Ni3Be/ZrO2 gate stack, with 4.5 O/nm² at the interface by ML-r2SCAN (remark: a learned potential made the glass) -> W_sep (unrelaxed) 3.40 J/m^2
Bi3Lu/Al2O3 gate stack, with 7 O/nm² at the interface by ML-r2SCAN (remark: a learned potential made the glass) -> W_sep (unrelaxed) 3.11 J/m^2
crystalline Nb3Al/HfO2 gate stack, with 7 O/nm² at the interface by ML-r2SCAN (remark: a learned potential made the glass) -> W_sep (unrelaxed) 2.66 J/m^2
crystalline Pd3W/ZrO2 gate stack, with 7 O/nm² at the interface by ML-r2SCAN (remark: a learned potential made the glass) -> W_sep (unrelaxed) 2.57 J/m^2